These calculated values have been blurred a little, so none is exact.

For the (Si_Ga–O_i) defect complex in β-gallium oxide (C2/m, monoclinic), approximate HSE06 gives the binding energy (positive if they attract) (between neutral defects) as about 1.1 eV.
Checked the approximate HSE06 binding energy (positive if they attract) (between neutral defects) for the (Hf_La–V_O) defect complex in hexagonal lanthanum oxide (P-3m1, trigonal) (remark: a level of Hf_La(0) may be missing) and got about -0.1 eV.
For the (F_S–Ta_Mo) defect complex in molybdenite (molybdenum disulfide) (P6_3/mmc, hexagonal), approximate HSE06 gives the binding energy (positive if they attract) (between neutral defects) as about 0.61 eV.
For reference, the approximate HSE06 binding energy (positive if they attract) (between neutral defects) for the (Al_Si–P_C) defect complex in 4H-silicon carbide is about 3.95 eV.
System: the (Sn_Si–V_O) defect complex in α-quartz silica (P3_221, trigonal); functional: approximate HSE06; binding energy (positive if they attract) (between neutral defects): about 1.99 eV.
Property: binding energy (positive if they attract) (between neutral defects); system: the (Ti_Al–Zr_Al) defect complex in α-alumina; approximate HSE06 value: 1.72 eV.
The approximate HSE06 binding energy (positive if they attract) (between neutral defects) for the (Sr_La–H_i) defect complex in hexagonal lanthanum oxide is about 4.6 eV.
Within approximate HSE06, the binding energy (positive if they attract) (between neutral defects) for the (Al_Si–N_O) defect complex in sinoite (disilicon dinitride oxide) comes to about 0.81 eV.
Method: approximate HSE06; property: binding energy (positive if they attract) (between neutral defects); structure: the (P_S–V_S) defect complex in molybdenite (molybdenum disulfide) (P6_3/mmc, hexagonal); value: about -0.52 eV.
If approximate HSE06 is used for the (Ti_In–V_O) defect complex in cubic indium oxide, the resulting binding energy (positive if they attract) (between neutral defects) is -0.35 eV.
For the (Cl_Te–P_Te) defect complex in cubic zinc telluride, the approximate HSE06 binding energy (positive if they attract) (between neutral defects) is 2.9 eV.
The short answer is that the approximate HSE06 binding energy (positive if they attract) (between neutral defects) for the (Ag_Zn–Na_Zn) defect complex in wurtzite zinc oxide (remark: a level of Na_Zn may be missing) is about 0.83 eV.
For the (O_S–Re_Mo) defect complex in 2H-molybdenum disulfide (P6_3/mmc, hexagonal) (remark: the donor level of Re_Mo is probably too deep), the binding energy (positive if they attract) (between neutral defects) at the approximate HSE06 level of theory is about 0.15 eV.
